These calculated values have been blurred a little, so none is exact.

When Mg on Al's site next to a vacancy of La in rhombohedral LaAlO3 (R-3c) (remark: the host may rearrange around Mg_Al–v_La(+1); a lower state of Mg_Al–v_La(+1) may be missing; the host may rearrange around Mg_Al–v_La(0)) is treated with approximate HSE06, the (+/0) defect level below the bottom of the conduction band is 4.6 eV.
In approximate HSE06, the (-/2-) defect level below the bottom of the conduction band associated with Si on Hf's site next to Zr on Hf's site in monoclinic HfO2 (P21/c) (remark: some electrons of Si_Hf–Zr_Hf(-2) may be the host's own) is about 1.3 eV.
Based on approximate HSE06, the (0/2-) defect level below the bottom of the conduction band for the $\mathrm{Y_{Zr}}$-$\mathrm{La_{Zr}}$ complex in HfZrO$_4$ (Pc, ordered arrangement of the alloy atoms) is estimated at about 4.5 eV.
Result for C on Si's site next to O on C's site in 3C-SiC (F-43m), approximate HSE06 level, (2+/+) defect level below the bottom of the conduction band: 1.1 eV.
Property: (3+/0) defect level below the bottom of the conduction band; system: the $\mathrm{Nb_{Zr}}$-$\mathrm{N_{O}}$ complex in baddeleyite (ZrO$_2$); approximate HSE06 value: about 3.6 eV.
For the (-/2-) defect level below the bottom of the conduction band of C on N's site next to Mg on Si's site in beta-Si3N4 (P63/m) (remark: C_N–Mg_Si can rearrange into a lower defect), approximate HSE06 yields 2.96 eV.
According to approximate HSE06, the (0/2-) defect level below the bottom of the conduction band for the $\mathrm{P_{Si}}$-$\mathrm{B_{Si}}$ complex in sinoite (Si$_2$N$_2$O) equals about 1.15 eV.
The predicted (+/0) defect level below the bottom of the conduction band for the $\mathrm{O_{i}}$-$\mathrm{Sn_{Hf}}$ complex in monoclinic HfO$_2$, using approximate HSE06, is 4.54 eV.
What does approximate HSE06 give for the (0/2-) defect level below the bottom of the conduction band of the $\mathrm{Mg_{B}}$-$\mathrm{C_{B}}$ complex in hexagonal BN (remark: C_B–Mg_B(-2) has rearranged away from the named sites)? 0.4 eV.
The approximate HSE06 number for the (+/-) defect level below the bottom of the conduction band of the $\mathrm{V_{O}}$-$\mathrm{Zn_{Ga}}$ complex in InGaZnO$_4$ (P2/m, ordered arrangement of the alloy atoms) is about 0.2 eV.
System: the $\mathrm{Fe_{Ga}}$-$\mathrm{C_{O}}$ complex in β-Ga$_2$O$_3$ (C2/m); functional: approximate HSE06; (0/-) defect level below the bottom of the conduction band: 0.87 eV.
Approximate HSE06 (+/0) defect level below the bottom of the conduction band for the $\mathrm{N_{O}}$-$\mathrm{N_{O}}$ complex in α-quartz SiO$_2$ (remark: the host may rearrange around N_O–N_O(0); N_O–N_O(0) may not be converged): about 4.8 eV.
The approximate HSE06 (-/3-) defect level below the bottom of the conduction band for the $\mathrm{O_{i}}$-$\mathrm{C_{N}}$ complex in beta-Si$_3$N$_4$ (remark: the host may rearrange around C_N–O_i(-3)) is about 1.0 eV.
